Surrogate-model predictions

ML-predicted DFT-HSE06 gives a pair made of a Be interstitial and an O interstitial (Be_i–O_i) in monoclinic hafnium oxide (P2_1/c, monoclinic) (remark: shallow levels aren't counted) a (0/-2) charge transition level above the VBM of 4.96 eV.

surrogate DFT-HSE06 predicts that a pair made of a Cu interstitial and an O interstitial (Cu_i–O_i) in diamond cubic silicon (remark: shallow levels aren't counted) has a (+1/0) charge transition level above the VBM of 1.07 eV.